Approximate values from a learned model for known or invented materials.

Sn2Cd5BeO9 (P2_1)
functional: ML-DFT-r2SCAN
G: 33.1 GPa